Machine-learning estimates, not calculations

Calculations on scandium antimonide (100) (Fm-3m) with a lanthanum(100) (Fm-3m) overlayer with ML-r2SCAN+rVV10 yield an ideal work of separation (W_sep) of 1.7 J/m2. With ML-r2SCAN+rVV10, we obtain for Pm-3m TbMg(100) on Fd-3m LuIr2(110) an ideal work of separation (W_sep) of 3.9 J/m2. With ML-r2SCAN+rVV10, we obtain for La(001) on MoO2(100) (tugarinovite structure) (remark: this method has passed no lab check, and failed one on pairs that react) a separation work of 2.9 J/m2. Calculations on P63/mmc Hf(10-11) on Pnma LaFeO3(110) with ML-r2SCAN+rVV10 (remark: this method failed a lab check: work of separation) yield an ideal work of separation (W_sep) of 3.4 J/m2. With ML-r2SCAN+rVV10, we obtain for scandium nitride (100) (Fm-3m) with a zinc sulfide (111)B (F-43m) overlayer an ideal work of separation (W_sep) of 0.9 J/m2. With ML-r2SCAN+rVV10, we obtain for Ba3Nb2O8(01-12) (R-3m) with a gold(100) (Fm-3m) overlayer (remark: this method failed a lab check: work of separation) an ideal work of separation (W_sep) of 0.5 J/m2. With ML-r2SCAN+rVV10, we obtain for copper gallium oxide (01-12) (R-3m) with a trinickel phosphide (100) (I-4) overlayer (remark: this method failed a lab check: work of separation) an ideal work of separation (W_sep) of 1.4 J/m2. Calculations on Ti3InN(110) (Pm-3m) with a NdMg2(111) (Fd-3m) overlayer with ML-r2SCAN+rVV10 yield an ideal work of separation (W_sep) of 2.7 J/m2. Calculations on cobalt disilicide (110) (Fm-3m) with a tantalum phosphide (103) (I41md) overlayer with ML-r2SCAN+rVV10 yield an ideal work of separation (W_sep) of 2.6 J/m2. With ML-r2SCAN+rVV10, we obtain for Pm-3m RbCaF3(100) on F-43m AlSb(100) an ideal work of separation (W_sep) of 0.9 J/m2. With ML-r2SCAN+rVV10, we obtain for cadmium chloride (0001) (R-3m) with a MgAg(110) (Pm-3m) overlayer (remark: this method failed a lab check: work of separation) an ideal work of separation (W_sep) of 0.3 J/m2. Calculations on LiZn(110) (Fd-3m) with a titanium nitride (100) (Fm-3m) overlayer with ML-r2SCAN+rVV10 yield an ideal work of separation (W_sep) of 1.3 J/m2. With ML-r2SCAN+rVV10, we obtain for RbPrSe2(10-11) (R-3m) with a strontium sulfide (100) (Fm-3m) overlayer an ideal work of separation (W_sep) of 0.3 J/m2. With ML-r2SCAN+rVV10, we obtain for LiTl(110) (Pm-3m) with a PdCoO2(01-12) (R-3m) overlayer an ideal work of separation (W_sep) of 2.2 J/m2. With ML-r2SCAN+rVV10, we obtain for Y3Ge5(001) (Fdd2) with a LaZn(110) (Pm-3m) overlayer an ideal work of separation (W_sep) of 2 J/m2. Calculations on ditantalum silicide (101) (I4/mcm) with a FeNi3(100) (Pm-3m) overlayer with ML-r2SCAN+rVV10 yield an ideal work of separation (W_sep) of 4.7 J/m2. Calculations on copper(I) bromide (110) (F-43m) with a copper(111) (Fm-3m) overlayer with ML-r2SCAN+rVV10 (remark: this method failed a lab check: work of separation) yield an ideal work of separation (W_sep) of 1 J/m2. With ML-r2SCAN+rVV10, we obtain for SmRh(110) (Pm-3m) with a nickel(II) sulfide (02-21) (R3m) overlayer an ideal work of separation (W_sep) of 2.6 J/m2. Calculations on Cmmm BiTi8O7(010) on Immm Ti3B4(001) with ML-r2SCAN+rVV10 yield an ideal work of separation (W_sep) of 2.9 J/m2. With ML-r2SCAN+rVV10, we obtain for gallium arsenide (100) (F-43m) with a SrPd2(110) (Fd-3m) overlayer (remark: this method failed a lab check: work of separation) an ideal work of separation (W_sep) of 2.2 J/m2. Calculations on tantalum ditelluride (20-1) (C2/m) with a copper diselenide (010) (Pnnm) overlayer with ML-r2SCAN+rVV10 yield an ideal work of separation (W_sep) of 0.3 J/m2. Calculations on P63/mmc Sc2O2S(0001) on 6H SiC(0001)A with ML-r2SCAN+rVV10 yield an ideal work of separation (W_sep) of 3.9 J/m2. With ML-r2SCAN+rVV10, we obtain for P21/m ZrTe3(001) on Cmc21 SrBi2Ta2O9(100) (remark: this method failed a lab check: work of separation) an ideal work of separation (W_sep) of 0.3 J/m2. Calculations on copper(001) on rhenium diboride-structured rhenium diboride (11−20) with ML-r2SCAN+rVV10 (remark: this method has passed no lab check, and failed one on pairs that react) yield a separation work of 3.9 J/m2.